Estimated by a model fitted to DFT

ML-HSE06 predicts that the 1NN complex of a single Mg atom replacing Zr with Te on the O sublattice in monoclinic ZrO2 (P21/c) has a binding energy for E_F pinned at the host's own trapped hole's level of 2.88 eV. surrogate HSE06 predicts that Na at a site normally held by Zr as a nearest neighbour of one S atom in place of a host O atom in HfZrO4 (Pc) (an ordered alloy) has an energy lowering upon pairing, Na_Zr(-1) + S_O(+2) → Na_Zr–S_O(+1) of 3.58 eV. ML-estimated HSE06 predicts that an extra C atom between lattice sites paired with substitutional Hf on the Al site at nearest-neighbour distance in θ-Al2O3 has a complex binding energy for total charge +3 of -1.09 eV. ML-predicted HSE06 predicts that a vacancy of Hf next to interstitial Co in monoclinic HfO2 has a pair binding energy (v_Hf(-4) + Co_i(0) → v_Hf–Co_i(-4)) of 1.8 eV. ML-estimated HSE06 gives a complex of palladium in place of one silicon atom and a Na_i interstitial in silicon an energy lowering upon pairing, Pd_Si(-1) + Na_i(+1) + e⁻ → Pd_Si–Na_i(-1) of 0.78 eV. ML-HSE06 gives zirconium at a silicon site next to a beryllium interstitial in α-quartz SiO2 a binding energy (positive if they attract) (between neutral defects) of 0.65 eV. estimated HSE06 gives magnesium at a tin site next to a V_Sn vacancy in rutile SnO2 (P42/mnm) an association energy for Mg_Sn(0) + v_Sn(0) → Mg_Sn–v_Sn(0) of 2.12 eV. surrogate HSE06 gives Be on Y's site next to W on Y's site in cubic Y2O3 (Ia-3) a stabilization energy of the pair in Be_Y(-1) + W_Y(+1) → Be_Y–W_Y(0) of 0.79 eV. ML-estimated HSE06 gives the Ti_Ge-V_Ge complex in argutite (GeO2) a binding energy (positive if they attract) (Ti_Ge(0) + v_Ge(-2) → Ti_Ge–v_Ge(-2)) of 0.51 eV. estimated HSE06 hybrid DFT predicts that a pair made of interstitial C and interstitial vanadium in cubic gallium(III) arsenide has a binding energy Eb (energy cost of separating the pair) for C_i^× + vanadium_i^•• → (C_i-vanadium_i)^•• of 0.85 eV. surrogate HSE06 gives the Cu_La-Li_i complex in hexagonal La2O3 (P-3m1) a binding energy (positive if they attract) (Cu_La(-2) + Li_i(-1) → Cu_La–Li_i(-3)) of 1.27 eV. estimated HSE06 gives substitutional Be on the B site in the first coordination shell of Ba occupying one B site in BN (F-43m) an energy released by the reaction Ba_B(+1) + Be_B(-1) + h⁺ → Ba_B–Be_B(+1) of 1.67 eV. ML-predicted HSE06 gives F at a site normally held by O next to Mn substituting for Al in rhombohedral LaAlO3 a binding energy (positive if they attract) (F_O(+1) + Mn_Al(+1) → F_O–Mn_Al(+2)) of 0 eV. ML-HSE06 gives Zn on the W sublattice immediately neighbouring the H interstitial in tungstenite (WS2) (P63/mmc) a binding energy for all-neutral constituents of 1.92 eV. surrogate HSE06 gives the Fe_i-Li_i complex in wurtzite AlN a charge-neutral pair binding energy of 0.65 eV. ML-HSE06 gives B on In's site next to Zr on In's site in InGaZnO4 (P2/m) (an ordered alloy) a binding energy (positive if they attract) (Fermi level at mid-gap) of 0.23 eV.